Formula & Space group & Case & Functional & Remark & Result \\
\hline
Li$_2$CdCl$_4$ & #227 & - & ML-r2SCAN & - & E$_{form}$ -1.8 eV per atom \\
CuP$_2$Se & #61 & point defect N$_{Se}$ & ML-r2SCAN+rVV10 with HSE06 band edges & further charges may be stable & (0/-1) level relative to the valence band maximum 0.5 eV \\
MgTlOF$_3$ & #38 & - & ML-r2SCAN+rVV10, without spin-orbit coupling, over all directions & - & electron band mass 0.4 m_e \\
Rb$_7$Ti$_6$Sn$_3$I$_3$O$_{20}$ & #65 & point defect V$_{Rb}^{0}$, Rb-rich limit & ML-r2SCAN & - & formation energy 3.6 eV \\
TiSe$_2$/monolayer HfSe$_2$ contact & - & - & ML-r2SCAN+rVV10 & - & unrelaxed W$_{sep}$ 0.3 J/m2 \\
MnGaAl3 & R-3m & - & ML-r2SCAN & - & E$_{form}$ -0.1 eV per atom \\
RbEu$_2$F$_8$ & #12 & - & ML-r2SCAN & - & estimated energy band gap 0.0 eV \\
Ni-P-W-Ti glass (15 at.% P, 7 at.% W and 6 at.% Ti, balance Ni) & - & - & ML-r2SCAN & a learned potential made the glass; the modulus is about 15% above a fully relaxed glass's & modulus of elasticity in tension 133 GPa \\